Learned estimates of DFT results for real and hypothetical materials

crystal  space group  system  method  migration barrier [eV]
Ti3Sb4O12  I-43d  titanium vacancy diffusion, ion charge: 1, path: the easiest  ML-HSE06 on a learned potential's paths  2.1
silver bismuth selenide AgBiSe2  R-3m  bismuth vacancy diffusion, ion charge: 2, path: the easiest  ML-HSE06 on a learned potential's paths  1.1
magnesium indium oxide Mg3In2O6  I4/mmm  magnesium vacancy diffusion, ion charge: 2, path: the easiest  ML-HSE06 on a learned potential's paths  0.8
tin bismuth oxide Sn6Bi2O  Fm-3m  interstitial oxygen (O_i) diffusion, path: the easiest  ML-r2SCAN on a learned potential's paths  0.6
strontium indium oxide Sr3In2O6  I4/mmm  oxygen vacancy diffusion, ion charge: -2, path: the easiest  ML-HSE06 on a learned potential's paths  0.5
CuRhF6  R-3  F migration by the vacancy mechanism, charge: -1, path: the easiest  ML-r2SCAN on a learned potential's paths  0.8
Mg2Sc2Si2S6O3  P63  magnesium vacancy diffusion, ion charge: 2, path: the easiest  ML-r2SCAN on a learned potential's paths  0.9
KBaPS4  Pnma  interstitial phosphorus (P_i) diffusion, ion charge: 2, path: the easiest  ML-HSE06 on a learned potential's paths  0.6
Zn2(TeO3)Br2  Pccn  bromine vacancy diffusion, ion charge: -1, path: the easiest  ML-r2SCAN+rVV10 on a learned potential's paths  0.7
magnesium carbide Mg2C  Fd-3m  magnesium vacancy diffusion, path: the easiest  ML-r2SCAN on a learned potential's paths  0.4
MnCoGe  Pnma  Co migration by the interstitial mechanism, path: the easiest  ML-r2SCAN on a learned potential's paths  0.9
Ba4MnAl6Ga8Ru5  Immm  interstitial manganese (Mn_i) diffusion, path: the easiest  ML-r2SCAN on a learned potential's paths  0.8
rock-salt MgC  -  carbon vacancy diffusion, path: the easiest  ML-r2SCAN on a learned potential's paths  1.9
HoTiTeWClO9  P1  chlorine vacancy diffusion, ion charge: -1, path: the easiest  ML-HSE06 on a learned potential's paths  1.6
PdPt3  Pm-3m  Pt migration by the interstitial mechanism, path: the easiest  ML-r2SCAN on a learned potential's paths  0.6
NaBr·H2O  Cmcm  hydrogen vacancy diffusion, ion charge: 1, path: the easiest  ML-r2SCAN on a learned potential's paths  0.3